Machine-learning estimates, not calculations

Formula & Theory & Remark & W$_{sep}$ [J m⁻²] \\
\hline
γ′-Cu$_3$Al(100)/trigonal Ti$_6$O(10$\bar{1}$0) interface & ML-r2SCAN+rVV10 & - & 3.49 \\
I41/amd TiO2(101) on Pna21 BiInO3(010) & ML-r2SCAN+rVV10 & - & 1.14 \\
cubic LaSe(100)/zinc-blende BeTe(110) interface & ML-r2SCAN+rVV10 & this method failed a lab check: work of separation & 0.56 \\
tetragonal TaAs(001)/hexagonal CaIn$_2$P$_2$(0001) interface & ML-r2SCAN+rVV10 & this method failed a lab check: work of separation & 2.68 \\
Pm-3m Ti3AlC(100) on P63/mmc Ti3Al(10-10) & ML-r2SCAN+rVV10 & - & 3.9 \\
I4/mcm KN3(100) on P63mc CdS(10-10) & ML-r2SCAN+rVV10 & - & 0.34 \\
fluorite ThO$_2$(111)/rhombohedral YOF(0001) interface & ML-r2SCAN+rVV10 & - & 1.37 \\
Pm-3m Ti3AlN(110) on Fm-3m Al(100) & ML-r2SCAN+rVV10 & - & 3.71 \\